Calculated results with some random noise added

| Crystal | Symmetry | Case | Method | Remark | Result |
|---|---|---|---|---|---|
| HfZrO4 | Pc | N in place of one O atom beside an Al_Hf substitution, an ordered alloy | approximate HSE06 | Al_Hf–N_O(+4) has rearranged away from the named sites | +4/+3 ionization level above the VBM 1.38 eV |
| HfSiO4 | I41/amd | P on the Si sublattice and the B_Si substitutional defect on neighbouring sites | approximate HSE06 | - | +1/0 charge-state transition energy above the VBM 0.82 eV |
| sapphire (Al2O3) | - | zirconium on the aluminum site next to zirconium on the aluminum site | approximate HSE06 | - | +2/+1 level, VBM-referenced 5.2 eV |
| zinc-blende ZnSe | F-43m | single Zn vacancy and a single Al atom replacing Zn side by side | approximate HSE06 | - | 0/-1 level relative to the VBM 0.16 eV |
| β-Ga2O3 | - | substitutional N on the O site paired with the H_i defect at nearest-neighbour distance | approximate HSE06 | - | transition level for +2/0 relative to the VBM 1.12 eV |
| zinc-blende SiGe | - | As on Si's site next to a vacancy of Ge, an ordered alloy | approximate HSE06 | As_Si–v_Ge(0) can rearrange into a lower defect; As_Si–v_Ge(-1) can rearrange into a lower defect | ε(0/-1) − E_V 0.07 eV |
| wurtzite AlN | - | O on N's site next to Zn on Al's site | approximate HSE06 | at or just beyond a band edge in HSE06 | 0/-2 level relative to the VBM 5.33 eV |
| wurtzite GaN | - | Li_Ga-Mn_Ga pair | approximate HSE06 | - | ε(0/-1) referenced to the valence band edge 1.39 eV |
| monoclinic ZrO2 | - | substitutional La on the Zr sublattice paired with Nb replacing a Zr atom | approximate HSE06 | - | thermodynamic +1/0 level above the valence band 0.6 eV |
| 4H-SiC | P63mc | nearest-neighbor pair of a Si_C substitution and B at a C site | approximate HSE06 | at or just beyond a band edge in HSE06 | ε(+2/+1) referenced to the valence band edge 0.35 eV |
| HfO2 | Pca21 | Mg on Hf's site next to N on O's site | approximate HSE06 | - | transition level above valence band (+3/+2) 1.16 eV |
| zinc-blende InP | - | nearest-neighbor pair of carbon on the phosphorus site and beryllium replacing an indium atom | approximate HSE06 | - | -1/-2 ionization level above the VBM 0.18 eV |